| Formula | Symmetry | System | Theory | Remark | Result |
|---|---|---|---|---|---|
| InGa7N8 | Cm | Nb on Ga's site | ML-DD-RSH-CAM | further charges may be stable | (+/0) level relative to the valence band maximum 2.86 eV |
| Ce₃Mg₁₄N₂₅V₇ | Pc | - | ML-r2SCAN meta-GGA | - | εs 16.2 |
| monolayer titanium trisulfide/iridium(100) interface | - | - | ML-r2SCAN+rVV10 with HSE06 band edges | this method failed a lab check | n-type Schottky barrier 0.07 eV |
| Ge₂SeSn₃ | Pmmn | (101) slab | an ML model of the study of adsorption in HSE06+D4 (starting from r2SCAN's structures) | - | energy of adsorption of CO from the D4-corrected HSE06 hybrid functional -0.42 eV |